Task: estimate the ML-r²SCAN+rVV10 result for zirconium silicon sulfide/1L germanium monosulfide.
Answer: unrelaxed work of separation W_sep 0.32 J/m2

Q: What does ML-r²SCAN+rVV10 give for tantalum carbide (100)/1L tin disulfide?
A: The unrelaxed work of separation W_sep is 1.32 J/m2.

Q: What does ML-r²SCAN+rVV10 give for iridium ditelluride/1L molybdenum diselenide?
A: The unrelaxed work of separation W_sep is 0.32 J/m2.

Q: What does ML-r²SCAN+rVV10 give for antimony(0001)/1L MoSSe (S side down)?
A: The unrelaxed work of separation W_sep is 0.26 J/m2.

Q: What does ML-r²SCAN+rVV10 give for arsenic(01-12)/1L MoSSe (Se side down)?
A: The unrelaxed work of separation W_sep is 0.38 J/m2.

Task: estimate the ML-r²SCAN+rVV10 result for iridium oxide (110)/1L tin diselenide.
Answer: unrelaxed work of separation W_sep 0.70 J/m2

Task: estimate the ML-r²SCAN+rVV10 result for monolayer PdSe2 on Os(10-10).
Answer: unrelaxed work of separation W_sep 4.60 J/m2

Task: estimate the ML-r²SCAN+rVV10 result for copper(100)/1L α-In₂Se₃ (octahedral indium down).
Answer: unrelaxed work of separation W_sep 1.58 J/m2